Surrogate-model predictions

According to ML-predicted r2SCAN+rVV10, Im-3m Cr(110) on I-42d CaGeN2(110) (remark: this method failed a lab check: work of separation) has a work of separation per unit area of 2.81 J/m².